# Machine-learning estimates

1. La8AgIn2 (C2/m): ML-DFT (r2SCAN) interband imaginary permittivity ε″ at 1.25 eV 39
2. intermetallic MgTcIn2 (Cmcm, no. 63): ML-DFT (r2SCAN) interband imaginary permittivity ε″ at 1.25 eV 21
3. nickel aluminum silicide Ni2AlSi3 (C2221, no. 20): ML-DFT (r2SCAN) interband imaginary permittivity ε″ at 1.25 eV 17
4. Cr6MnGa (Pm-3): ML-DFT (r2SCAN) interband imaginary permittivity ε″ at 1.25 eV 29
5. Sr3Co4Ag2 (C2/m): ML-DFT (r2SCAN) interband imaginary permittivity ε″ at 1.25 eV 18
6. scandium tantalum nitride Sc5TaN4 (C2/m, no. 12): ML-DFT (r2SCAN) interband imaginary permittivity ε″ at 1.25 eV 23
7. Hf4Sn3As4Pb (P2/c, no. 13): ML-DFT (r2SCAN) interband imaginary permittivity ε″ at 1.25 eV 25
8. intermetallic Co5NiPt2 (Pbam, no. 55): ML-DFT (r2SCAN) interband imaginary permittivity ε″ at 1.25 eV 37
9. calcium platinum phosphide CaPt5P (P4/mmm, no. 123): ML-DFT (r2SCAN) interband imaginary permittivity ε″ at 1.25 eV 28
10. intermetallic SrLa2Nb (R-3m, no. 166): ML-DFT (r2SCAN) interband imaginary permittivity ε″ at 1.25 eV 30
11. intermetallic La12AlZn7In16 (R-3m, no. 166): ML-DFT (r2SCAN) interband imaginary permittivity ε″ at 1.25 eV 42
12. intermetallic NbRh6Al5 (I4/mmm, no. 139): ML-DFT (r2SCAN) interband imaginary permittivity ε″ at 1.25 eV 22
13. lanthanum rhodium phosphide LaRhP3 (I4mm, no. 107): ML-DFT (r2SCAN) interband imaginary permittivity ε″ at 1.25 eV 16
14. yttrium cobalt tin silicide Y3Co3Sn2Si (P-62m, no. 189): ML-DFT (r2SCAN) interband imaginary permittivity ε″ at 1.25 eV 22
15. zinc rhodium boride Zn2RhB2 (Immm, no. 71): ML-DFT (r2SCAN) interband imaginary permittivity ε″ at 1.25 eV 12
16. Ca4B9Ir9Pt4 (P6/mmm, no. 191): ML-DFT (r2SCAN) interband imaginary permittivity ε″ at 1.25 eV 21
17. yttrium oxide YO (R-3m, no. 166): ML-r2SCAN+rVV10 interband imaginary permittivity ε″ at 1.25 eV 11
18. uranium cobalt phosphide UCo6P6 (P6/mmm, no. 191): ML-DFT (r2SCAN) interband imaginary permittivity ε″ at 1.25 eV 27
19. cobalt nickel silicide Co3NiSi4 (P1, no. 1): ML-DFT (r2SCAN) interband imaginary permittivity ε″ at 1.25 eV 18
20. Sc18Ta2Bi6Te5Se9 (R3m): ML-DFT (r2SCAN) interband imaginary permittivity ε″ at 1.25 eV 13
21. intermetallic Mg3Ni2Sn (Pmc21, no. 26): ML-DFT (r2SCAN) interband imaginary permittivity ε″ at 1.25 eV 30
22. ReBi (Fm-3m): ML-r2SCAN+rVV10 interband imaginary permittivity ε″ at 1.25 eV 21
23. ordered Mg2PtSe0.5S0.5 (P3, no. 143): ML-r2SCAN+rVV10 interband imaginary permittivity ε″ at 1.25 eV 11
24. intermetallic LaPt4In (F-43m, no. 216): ML-DFT (r2SCAN) interband imaginary permittivity ε″ at 1.25 eV 27